Learned estimates of DFT results for real and hypothetical materials:

When Ba6Ca2La2MgIn (No. 136) is calculated with ML-r²SCAN, the hydrostatic bulk modulus is 15 GPa.